Approximate values from a learned model for real and hypothetical materials (not calculations):

Q: What does ML-DFT-r2SCAN give for Al1 H5 Rb2 (No. 62)?
A: The electronic contribution to the dielectric constant is 2.91.

Q: What does ML-DFT-r2SCAN give for K1 Li1 O2 (No. 59)?
A: The ε_elec from r2SCAN is 2.51.

Task: estimate the ML-DFT-r2SCAN result for As2 In1 K1 Mg1 Te3 (No. 14).
Answer: ε_elec from r2SCAN 7.23

Task: estimate the ML-DFT-HSE06 result for O20 Sb6 Sr3 W2 (No. 2).
Answer: electronic contribution to the dielectric constant 4.19

Q: What does ML-DFT-r2SCAN give for Be2 Ca1 O6 Zn3 (No. 82)?
A: The ε_elec from r2SCAN is 3.65.

Q: What does ML-DFT-HSE06 give for Ba3Fe3TaGe2O14 (Cm)?
A: The electronic contribution to the dielectric constant is 3.64.

Q: What does ML-r²SCAN and r²SCAN+rVV10 give for As1 K1 Mg10 Po8 S4 (No. 51)?
A: The electronic contribution to the dielectric constant is 6.70.

Task: estimate the ML-DFT-r2SCAN result for Ba1 Ca2 S4 Sn1 (No. 152).
Answer: electronic contribution to the dielectric constant 6.15

Q: What does ML-DFT-HSE06 give for Co2(SeO3)I2 (Pnma)?
A: The electronic contribution to the dielectric constant is 4.48.

Q: What does ML-DFT-HSE06 give for barium gallate (No. 182)?
A: The electronic contribution to the dielectric constant is 3.07.

Task: estimate the ML-DFT-HSE06 result for Al1 O4 Ti1 V1 (No. 56).
Answer: electronic contribution to the dielectric constant 5.02

Task: estimate the ML-DFT-r2SCAN result for H1 La2 N1 Te1 (No. 119).
Answer: electronic contribution to the dielectric constant 7.94

Q: What does ML-DFT-r2SCAN give for As1 Ga3 Te3 (No. 31)?
A: The ε_elec from r2SCAN is 10.6.

Task: estimate the ML-DFT-HSE06 result for As1 Au2 Ga1 S3 Si1 (No. 1).
Answer: electronic contribution to the dielectric constant 7.26

Q: What does ML-DFT-HSE06 give for C2 Ca1 Cl2 O7 Sr3 (No. 13)?
A: The electronic contribution to the dielectric constant is 2.77.

Task: estimate the ML-r²SCAN and r²SCAN+rVV10 result for Ba2 Cl1 N1 (No. 166).
Answer: electronic contribution to the dielectric constant 4.77

Q: What does ML-DFT-r2SCAN give for Cu1 Ga5 S4 Se4 (No. 111)?
A: The ε_elec from r2SCAN is 6.90.

Q: What does ML-DFT-r2SCAN give for B2 Na3 Sb5 Sn1 (No. 8)?
A: The ε_elec from r2SCAN is 11.1.

Q: What does ML-DFT-r2SCAN give for Gd2 Hg1 S4 (No. 122)?
A: The electronic contribution to the dielectric constant is 8.0.

Task: estimate the ML-DFT-r2SCAN result for Nb1 O4 Rh1 (No. 4).
Answer: ε_elec from r2SCAN 9.4

Task: estimate the ML-DFT-HSE06 result for C4H10CdN6OS2 (P2/c).
Answer: electronic contribution to the dielectric constant 2.84

Q: What does ML-r²SCAN+U and HSE06 give for Mn1 Mo2 O6 (No. 14)?
A: The electronic contribution to the dielectric constant is 7.89.

Task: estimate the ML-DFT-r2SCAN result for Bi5 Br4 I4 La3 O8 (No. 99).
Answer: ε_elec from r2SCAN 5.82

Q: What does ML-DFT-r2SCAN give for O1 S5 Zr3 (No. 8)?
A: The electronic contribution to the dielectric constant is 7.32.

Task: estimate the ML-DFT-r2SCAN result for Ca6 O20 Sb3 Sc3 Se2 (No. 62).
Answer: electronic contribution to the dielectric constant 4.11

Q: What does ML-DFT-r2SCAN give for O16 Pd2 Si3 Sr6 Zr1 (No. 2)?
A: The ε_elec from r2SCAN is 3.75.

Q: What does ML-DFT-HSE06 give for Ca8PtGe15O40 (P21)?
A: The electronic contribution to the dielectric constant is 3.46.

Task: estimate the ML-DFT-r2SCAN result for Li1 O1 Rb1 (No. 129).
Answer: electronic contribution to the dielectric constant 3.10

Task: estimate the ML-DFT-HSE06 result for Mg2 O12 Zr5 (No. 2).
Answer: electronic contribution to the dielectric constant 4.08

Task: estimate the ML-DFT-HSE06 result for Li1 O7 P2 Sb1 (No. 5).
Answer: electronic contribution to the dielectric constant 3.09

Q: What does ML-DFT-HSE06 give for Ba1 Ga3 La1 O7 (No. 35)?
A: The electronic contribution to the dielectric constant is 3.29.

Task: estimate the ML-PBE0 result for Ba2CePoO6 (R-3).
Answer: electronic contribution to the dielectric constant 4.94